Surrogate-model predictions

silicon, Pt occupying one Si site paired with the Ni interstitial at nearest-neighbour distance
functional: ML-HSE06
pair binding energy for a Fermi level at mid-gap: 0.53 eV